Surrogate-model predictions

When PtCoO2(01-12) deposited on Ge2ON2(100) is calculated with estimated r²SCAN+rVV10 (remark: this method failed a lab check: work of separation), the work of separation is 1.63 J/m².
When the interface between Sr(111) and polar orthorhombic hafnia-type ZrO2(110) is calculated with estimated r²SCAN+rVV10 (remark: this method failed a lab check: a work of adhesion's change between two substrates), the work of separation is 1.35 J/m².
When NdCd(111) deposited on Ta5N6(0001) is calculated with estimated r²SCAN+rVV10, the work of separation is 3.45 J/m².
We ran estimated r²SCAN+rVV10 on TiAlN2(001) [rock salt (100)] deposited on ErAs(100) and found that its work of separation is 1.84 J/m².
When Nb3Si2(100) deposited on CdCl2(0001) is calculated with estimated r²SCAN+rVV10 (remark: this method failed a lab check: work of separation), the work of separation is 1.22 J/m².
When TiAlN2(001) [rock salt (100)] deposited on AgAlTe2(103) is calculated with estimated r²SCAN+rVV10 (remark: this method failed a lab check: work of separation), the work of separation is 1.05 J/m².
We ran estimated r²SCAN+rVV10 on Zr2Si(001) deposited on Mo3Al2C(100) and found that its work of separation is 4.78 J/m².
When Im-3m K(110) on Pa-3 PdAs2(110) is calculated with estimated r²SCAN+rVV10, the work of separation is 1.22 J/m².
We ran estimated r²SCAN+rVV10 on PtSi(011) deposited on Y2BiO2(101) and found that its work of separation is 1.7 J/m².
We ran estimated r²SCAN+rVV10 on SrGa4(103) deposited on BeO(10-10) (remark: this method failed a lab check: work of separation) and found that its work of separation is 0.65 J/m².
We ran estimated r²SCAN+rVV10 on Pt3Si(10-1) deposited on Na2S(110) (remark: this method failed a lab check: work of separation) and found that its work of separation is 1.37 J/m².
We ran estimated r²SCAN+rVV10 on Pm-3m AuZn(110) on Im-3m Li(110) and found that its work of separation is 2.12 J/m².
When the interface between Pb(001) and baddeleyite-type ZrO2(001) is calculated with estimated r²SCAN+rVV10 (remark: this method failed a lab check: a work of adhesion's change between two substrates), the work of separation is 0.47 J/m².
When Pt6Si5(001) deposited on NbAs(101) is calculated with estimated r²SCAN+rVV10, the work of separation is 3.08 J/m².
When RbO(011) deposited on InF3(01-12) is calculated with estimated r²SCAN+rVV10, the work of separation is 0.63 J/m².
We ran estimated r²SCAN+rVV10 on PrPt2(100) deposited on YPt2(100) and found that its work of separation is 4.15 J/m².
We ran estimated r²SCAN+rVV10 on R-3m MoB2(01-12) on Pm-3m ThTe(100) and found that its work of separation is 3.88 J/m².
When CoGe(100) deposited on SrSn2As2(0001) is calculated with estimated r²SCAN+rVV10, the work of separation is 1.32 J/m².
When Mo(111) deposited on cubic ZnS(111)A is calculated with estimated r²SCAN+rVV10 (remark: this method failed a lab check: work of separation), the work of separation is 2.57 J/m².
We ran estimated r²SCAN+rVV10 on Ta2N(10-10) deposited on NbSb2(001) and found that its work of separation is 3.48 J/m².
We ran estimated r²SCAN+rVV10 on TbZn(110) deposited on Pt6Si5(001) and found that its work of separation is 3.26 J/m².
We ran estimated r²SCAN+rVV10 on Pt2Te3(0001) deposited on TaS2(0001) and found that its work of separation is 0.4 J/m².
When BP(100) deposited on BeO(11-20) is calculated with estimated r²SCAN+rVV10, the work of separation is 1.43 J/m².
When R-3m RbTbSe2(11-20) on P-3m1 Li2CeN2(0001) is calculated with estimated r²SCAN+rVV10, the work of separation is 0.66 J/m².
When Cr5B3(001) deposited on Zr3Te(110) is calculated with estimated r²SCAN+rVV10, the work of separation is 4.85 J/m².
We ran estimated r²SCAN+rVV10 on Sr2Ru3O10(10-1) deposited on SrNbO3(010) and found that its work of separation is 3.71 J/m².
When Pt2Si3(10-10) deposited on body-centered cubic W(100) is calculated with estimated r²SCAN+rVV10, the work of separation is 4.67 J/m².
We ran estimated r²SCAN+rVV10 on SrHBr(001) deposited on BaHfN2(001) and found that its work of separation is 0.42 J/m².
We ran estimated r²SCAN+rVV10 on Sc2C(0001) deposited on MgH2(110) (remark: this method failed a lab check: work of separation) and found that its work of separation is 1.69 J/m².
We ran estimated r²SCAN+rVV10 on La(111) on Ta2C(01−12) (anti-CdI2 structure) (remark: this method has passed no lab check, and failed one on pairs that react) and found that its work of separation is 3 J/m².
When TmIn3(100) deposited on PdS(001) is calculated with estimated r²SCAN+rVV10 (remark: this method failed a lab check: work of separation), the work of separation is 2.63 J/m².
We ran estimated r²SCAN+rVV10 on Li2Se(110) deposited on Sr2GeSe4(010) and found that its work of separation is 0.7 J/m².